However they are worded, all statements below give machine-learned estimates of the named method's results, not calculations or measurements. Some random noise has been added.

For the Cu(111)/Sc-ended ScB2(0001) (aluminium diboride structure) stack with 5.2e14 O atoms per square centimetre between the layers (remark: this method has passed no lab check, and failed one on pairs that react), estimated r2SCAN+rVV10 gives the impurity-modified work of separation as 2.0 J/m².
Entry for a single Cr interstitial at the plane of contact between LaSn3 and Si(110) (remark: an idealized interface): estimated r2SCAN segregation energy (negative when the best interface site is more stable than a site inside the semiconductor) = -1.7 eV.
Note that the estimated r2SCAN interface segregation energy for B at an interstitial site sitting between the Cu3Se2 film and the Si(110) surface (remark: an idealized interface) is -2.6 eV.
Estimated binding energy for the nearest-neighbour pair of C on the N sublattice and an interstitial Sc atom in cubic BN (remark: all defects neutral) (estimated HSE06): 5.0 eV.
Entry for Au(001) bonded to CuAl2-type W2B(101) with an amount of Si equivalent to 1/3 ML in between (remark: not checked against measurements): estimated r2SCAN interfacial work of separation (both surfaces relaxed, impurity retained by the one that binds it more strongly) = 1.9 J/m2.
Based on estimated r2SCAN, the relaxed work of separation (impurity left on the energetically preferred surface) for NiSi2(110) (fluorite structure) coated with Be(0001), with Si at a coverage of 0.39 ML at the boundary (remark: not checked against measurements) is estimated at 1.5 J/m².
For a system consisting of an extra vanadium atom between lattice sites and Sb substituting for Ge side by side in germanium, the estimated HSE06 pair binding energy (energy of the isolated neutral defects minus that of the neutral pair) is about 0.3 eV.
Next is a complex of an extra C atom between lattice sites and Mn occupying one Si site at nearest-neighbour separation in 3C-SiC (remark: all defects neutral), where estimated HSE06 puts the defect-defect binding energy at 2.2 eV.
Note on RuAl(110) deposited over an amount of C equivalent to 0.58 ML on fluorite-type CaF2(110) (remark: this method failed a lab check: a work of adhesion's change between two substrates): impurity-modified work of separation with estimated r2SCAN+rVV10 is 0.54 J/m2.
The short answer is that the estimated HSE06 defect binding energy (pair and separate parts all uncharged, positive means bound) for one Al atom in place of a host Si atom next to a single Zn interstitial in β-Si3N4 is 4.9 eV.
Based on estimated r2SCAN, the segregation energy (final minus initial energy as the dopant leaves the semiconductor interior for the best interface site) for an interface between NbCrN and Si(001) containing one Al atom in place of a host Si atom (remark: an idealized interface) is estimated at -0.97 eV.
The predicted pair binding energy (energy of the isolated neutral defects minus that of the neutral pair) for the nearest-neighbour pair of a vacancy left by a missing Se atom and an extra Co atom between lattice sites in bulk 2H-WSe2, using estimated HSE06, is 1.81 eV.
With estimated r2SCAN, the relaxed work of separation (impurity left on the energetically preferred surface) for MgO(110) (rock salt structure) covered first with N at 9.2 atoms per nm² and then with Ta(110) (remark: not checked against measurements) is about 1.4 J/m2.
The table lists the estimated r2SCAN+rVV10 interfacial work of separation for Cu3Au(111) in contact with Al-ended Ti2AlN(0001) (211 MAX structure) across an interface containing N at an areal density of 14.1 nm^-2 (remark: this method has passed no lab check, and failed one on pairs that react) as about 0.4 J/m2.
The defect binding energy (pair and separate parts all uncharged, positive means bound) for interstitial Pd and a single Nb interstitial on neighbouring sites in SrTiO3, according to estimated HSE06, is 1.09 eV.
